Ba$_3$In$_2$UO$_9$ (No. 164) by ML-HSE06 hybrid DFT => predicted band gap 3.4 eV
Ho$_2$Co$_3$Ge$_5$ (No. 15) by ML-r2SCAN meta-GGA (remark: 4f levels left out) => predicted band gap 0.0 eV
W(110)/Y$_2$O$_3$(110) (bixbyite type) stack by ML-r2SCAN+rVV10 with HSE06 band edges => electron barrier 1.8 eV
K$_9$AgHBr$_5$F$_4$ (No. 72) by ML-r2SCAN+rVV10 => hole mass 10 m_e